Estimates, from a fitted model

For each compound: ML-estimated formation enthalpy [eV atom⁻¹]; ML-estimated volume per atom [Å³]
ThCd2: -0.23 25
Cl12K2Na2PuSn: -1.90 29
U1.32Ti1.68O6: -3.50 12.5
AuU3: -0.14 22
UWO6: -2.66 16.2
Pu3Al2: -0.39 23
Au2F12Na2OU: -2.32 14.8
AcF7OPdSr2: -3.50 15.9